P63/mmc Tb(10-11) on I222 Ag2BaSnS4(010) by ML-r2SCAN+rVV10 (remark: this method failed a lab check) => work of separation 2.81 J/m²